Output of a DFT surrogate for materials that may not exist (not first-principles results):

Within ML-r2SCAN+rVV10 with HSE06 band edges, HoAuSn(110) [F-43m]/CuGaS2(110) [I-42d] (remark: 4f levels left out) is found to have a band offset VBM(film) − VBM(substrate) of 1.1 eV.